Machine-learning estimates, not calculations

diamond cubic Si [Fd-3m], nearest-neighbour configuration of one Sb atom in place of a host Si atom and Pd substituting for Si by ML-predicted HSE06 (remark: shallow levels aren't counted) => thermodynamic +1/0 level above the valence band 0.52 eV
monoclinic HfO2, lanthanum on the hafnium site next to an oxygen atom at an interstitial site by estimated HSE06 => Fermi-level-dependent binding energy at the conduction band's bottom 0.17 eV
α-Al2O3, complex of B substituting for Al and Ga on the O site by ML-HSE06 (remark: shallow levels aren't counted) => energy of the -1/-2 transition above the valence band top 6.26 eV
4H-SiC, K_i-O_i complex by ML-estimated HSE06 (remark: shallow levels aren't counted) => thermodynamic charge transition level (+1/-1) from the valence band 2.11 eV
Ge-I, Ga on Ge's site next to Sb on Ge's site by surrogate HSE06 => binding energy of the neutral pair 1.19 eV
α-quartz SiO2, Na_i defect with the Na interstitial as its nearest neighbour by ML-estimated HSE06 => neutral complex dissociation energy 3.46 eV
monoclinic ZrO2, Ge on Zr's site next to interstitial Li by ML-estimated HSE06 => complex binding energy, Ge_Zr(-2) + Li_i(+1) → Ge_Zr–Li_i(-1) 0.85 eV
C-type Sc2O3, Mg on Sc's site next to Ta on Sc's site by estimated HSE06 (remark: shallow levels aren't counted) => transition level above valence band (0/-1) 4.99 eV